Learned estimates of DFT results for possibly hypothetical materials.

formula  space group  system  method  diffusion barrier [eV]
Mo5SiAs2  I4/mcm  As migration by the vacancy mechanism, charge: 2, path: the easiest  ML-r2SCAN+rVV10 on a learned potential's paths  1.18
Ba4ZrSe6  R-3c, No. 167  V_Se migration, ion charge: -2, path: the easiest  ML-HSE06 on a learned potential's paths  1.09
NaGd3Al6Si6O21(BO3)3F  R3m, No. 160  F interstitial migration, ion charge: -1, path: the easiest  ML-r2SCAN+U on a learned potential's paths  1.01
Ca2GeO4  Pbam, No. 55  V_Ca migration, ion charge: 2, path: the easiest  ML-r2SCAN on a learned potential's paths  0.56
MgTa2O4  I41/a  Mg migration by the interstitial mechanism, charge: 2, path: the easiest  ML-r2SCAN+U on a learned potential's paths  0.52
Cu2ZnSiS4  Pmn21, No. 31  Cu interstitial migration, ion charge: 1, path: the easiest  ML-HSE06 on a learned potential's paths  0.17
malayaite (CaSnSiO5)  -  V_Sn migration, ion charge: 2, path: the easiest  ML-HSE06 on a learned potential's paths  1.90
In3Ga10B3As12P4  P-43m, No. 215  In interstitial migration, ion charge: 3, path: the easiest  ML-r2SCAN+rVV10 on a learned potential's paths  0.77
Ac2Sn2O7  Fd-3m  Ac migration by the vacancy mechanism, charge: 3, path: the easiest  ML-HSE06 on a learned potential's paths  2.84
La4AgC  C2/c, No. 15  V_Ag migration, path: the easiest  ML-r2SCAN on a learned potential's paths  1.01
ordered In0.5Al0.5N  Pna21, No. 33  V_Al migration, ion charge: 3, path: the easiest  ML-HSE06 on a learned potential's paths  3.13
CsRhS2  R-3m, No. 166  Rh interstitial migration, ion charge: 1, path: the easiest  ML-r2SCAN+rVV10 on a learned potential's paths  1.11
ZnInSbTe  Pca21, No. 29  Te interstitial migration, path: the easiest  ML-HSE06 on a learned potential's paths  0.40
GdYO3  Pnma, No. 62  V_Gd migration, ion charge: 3, path: the easiest  ML-r2SCAN on a learned potential's paths  3.23
Sr2Mn3O5  Cmmm, No. 65  V_O migration, ion charge: -2, path: the easiest  ML-HSE06 on a learned potential's paths  0.70
B2TeF6  C2  F migration by the interstitial mechanism, charge: -1, path: the easiest  ML-r2SCAN on a learned potential's paths  0.28